Estimates from a network trained on simulations for possibly hypothetical materials.

formula & space group & theory & result \\
\hline
NiPdSn$_{4}$ & P2/m & ML-r2SCAN meta-GGA & estimated band gap 0.00 eV \\
CuNiCr$_{2}$O$_{8}$ & P-1 & ML-r2SCAN+U & hole mass 5.2 m_e \\